Estimates from a network trained on simulations for possibly hypothetical materials (not simulated directly)

- P-3m1 HfTe2(0001) on I4/mmm Sr4As2O(001): ML-r2SCAN+rVV10 (remark: this method failed a lab check) work of separation W_sep 0.53 J/m²
- TiN(100)/tetragonal HfO2(100) stack: ML-r2SCAN+rVV10 (remark: this method failed a lab check) work of separation W_sep 1.46 J/m²
- CaTe(100)/Mg(0001) stack: ML-r2SCAN+rVV10 (remark: this method failed a lab check) work of separation W_sep 0.54 J/m²
- Pt(110)/MgSiAs2(001) stack: ML-r2SCAN+rVV10 (remark: this method failed a lab check) work of separation W_sep 3.60 J/m²
- BaTiF6(10-10)/BaTiSi3O9(0001) stack: ML-r2SCAN+rVV10 (remark: this method failed a lab check) work of separation W_sep 1.13 J/m²
- P63/m Si3N4(10-10) on I-42d CuInS2(101), fit 2: ML-r2SCAN+rVV10 (remark: this method failed a lab check) work of separation W_sep 1.41 J/m²
- Hf(10-10)/AgAlTe2(110) stack: ML-r2SCAN+rVV10 (remark: this method failed a lab check) work of separation W_sep 2.17 J/m²
- ScNi2(111)/As2O5(101) stack: ML-r2SCAN+rVV10 (remark: this method failed a lab check) work of separation W_sep 5.70 J/m²
- Hf3Si2(110)/FeGa3(001) stack, coincidence cell 2: ML-r2SCAN+rVV10 (remark: this method failed a lab check) work of separation W_sep 3.87 J/m²
- La2Si2O7(011)/ZnP2(001) stack: ML-r2SCAN+rVV10 (remark: this method failed a lab check) work of separation W_sep 0.78 J/m²
- Pm-3m Pd3Sn(100) on Pnma SrSnO3(010): ML-r2SCAN+rVV10 (remark: this method failed a lab check) work of separation W_sep 1.96 J/m²
- ZrTe2(0001)/PtSi(101) stack: ML-r2SCAN+rVV10 (remark: this method failed a lab check) work of separation W_sep 0.84 J/m²